Estimates, from a fitted model

# ML-estimated bandgap [eV]; ML-estimated highest optical phonon frequency [cm⁻¹]; ML-estimated volume per atom [Å³ per atom]; ML-estimated compression modulus [GPa]; ML-estimated melting point [K]
Cd2As0.85Ge0.15 0.27 199 24.1 56 834
LiTaCu0.9Tl0.1O4 2.5 851 10.62 130 1508
EuZn0.04Cd1.96Sb2 0.49 144 29.5 41 1126
Cs1.98Rb0.02La2Sb2S9 2.4 394 29.2 22 1118
Y2AlN3 3.1 714 13.58 150 2096
Sn2B2Sb2MoSe10 1.1 614 24.4 31 915
CsTmCoSe3 1.2 249 28.6 27 1419
Sn2Sb2S4Se 1.2 290 25.1 35 880
Zn0.05Cd0.95Se [P63mc] 1.8 207 27.8 53 1454
SnIn6Se10 1.6 235 27.7 33 1098
Li6Zn2Pb2WN8 1.8 826 12.14 80 1148
Sr2Zr4O9F2 5.0 755 13.31 140 2328
K2Si(AuS2)2 3.1 536 25.3 20 995
KAg2AsSe4 1.8 286 26.6 30 797
Sc0.95In0.05F3 8.9 559 16.20 63 1761
Cs0.99K0.01H 4.3 495 32.5 8 699
TlScPbS0.53Se2.47 1.0 280 26.2 43 1254
BiSeBr0.98I0.02 1.5 196 29.1 25 783
Nb2Tl5Hg3PSe15 1.4 397 27.7 26 845
CsTi0.7W1.3S6 1.4 530 27.0 20 1033
HoFe0.39Cr0.61O3 2.0 688 11.14 190 2191
DyGa0.7B0.3O3 5.4 1071 11.73 170 1914
Li2Hg(SH)6 2.7 2210 16.79 15 560
Ba2GdInS5 2.9 357 26.5 51 1599